Within ML-r2SCAN, Cr2NiCoZr2 in P4mm is found to have a G-modulus of 60 GPa.
Y3Ni2Nb3O14 in R-3m was studied in ML-r2SCAN, where its G-modulus equals 97 GPa.
AgMg2GeS4 in I-42m was studied in ML-r2SCAN+rVV10, where its G-modulus equals 12.3 GPa.
Within ML-r2SCAN+rVV10, Lu3Mg8Al2Ag2Ru in P1 is found to have a G-modulus of 31.8 GPa.